# Machine-learning estimates (not calculations)

Q: What does ML-DD-RSH-CAM give for the point defect Sn_In in trigonal Cu2 Ga1 In1 O4 (P3̄m1, No. 164) (remark: further charges may be stable)?
A: The charge-state transition level (+/0) referenced to the VBM is 2.60 eV.

Q: What does ML-r²SCAN+rVV10 give for cubic Bi3 Rh3 Ti2 (Pm3̄n, No. 223)?
A: The E_f is -0.35 eV per atom.

Task: estimate the ML-r2SCAN result for rhombohedral C₁₂H₃₀Cl₃CoN₆ (R3̄, No. 148).
Answer: B0 12.7 GPa

Q: What does ML-r2SCAN give for rhombohedral Cu1 Ni6 Pd1 (R3̄m, No. 166)?
A: The estimated band gap Eg is 0.00 eV.

Q: What does ML-r²SCAN+rVV10 give for amorphous silicon-tellurium-selenium-sulfur (14 at.% Si, 12 at.% Te, 33 at.% Se and 41 at.% S) (remark: a learned potential made the glass)?
A: The formation energy is -0.17 eV per atom.

Q: What does ML-r²SCAN, quasi-harmonic to first order give for orthorhombic Al5 Co6 Ru1 (Amm2, No. 38)?
A: The direction-averaged linear expansion coefficient αL(300 K) computed with the r2SCAN functional is 9.9 ppm/K.

Q: What does ML-GW (G0W0 from r²SCAN) give for monoclinic Al2 Cu1 Na1 S4 (Pc, No. 7)?
A: The estimated band gap Eg is 3.47 eV.

Q: What does ML-HSE06 give for amorphous Se23As12Te61S4 (remark: a learned potential made the glass)?
A: The estimated energy gap excluding band tails is 1.34 eV.

Task: estimate the ML-r²SCAN+rVV10 result for tetragonal Bi2 O1 S1 Sr5 (P4/mmm, No. 123).
Answer: rigidity modulus 28.5 GPa

Q: What does ML-r²SCAN+rVV10 with HSE06 band edges give for the perovskite yttrium chromite (100)/tetragonal copper gallium diselenide (110) interface, lattice match 2?
A: The valence-band edge of YCrO₃ above that of CuGaSe₂ is -1.90 eV.

Q: What does ML-r2SCAN give for Ru₃Hf on a-Al₂O₃ (remark: a learned potential made the glass; this method failed a lab check)?
A: The effective workfunction Φ_eff is 4.24 eV.

Q: What does ML-r2SCAN give for a (201̄)-oriented surface of monoclinic As4 Fe3 (C2/m, No. 12)?
A: The r2SCAN-calculated adsorption energy E_ads for H₂O is -0.37 eV.